Surrogate-model predictions

surrogate HSE06 predicts that substitutional Be on the Si site in the first coordination shell of one Zr atom in place of a host Si atom in β-Si3N4 has a binding energy of the complex formed via Be_Si(-2) + Zr_Si(0) → Be_Si–Zr_Si(-2) of 0.35 eV.

ML-estimated HSE06 predicts that the Bi_Ge-Cl_i pair in diamond-cubic Ge (Fd-3m) has a binding energy (positive if they attract) (Bi_Ge(+1) + Cl_i(0) → Bi_Ge–Cl_i(+1)) of 0.06 eV.